ML-r2SCAN+rVV10 gives amorphous Sr66Si19Cu9C6 at 1.872 g/cm³ (remark: a learned potential made the glass) a formation energy of -0.11 eV atom⁻¹. ML-DFT-HSE06 gives V₂HgMoNO₃F₁₅ in P1 an estimated bandgap of 4.06 eV. ML-DFT-r2SCAN gives the crystalline Mo₃Be/amorphous alumina interface (remark: a learned potential made the glass; this method failed a lab check) an effective work function (EWF) of 4.28 eV. ML-DFT-HSE06 predicts that Bi vacancy in Li11TiBi5 in Cm (remark: further charges may be stable) has an E(+1/0) - E_VBM of 0.47 eV.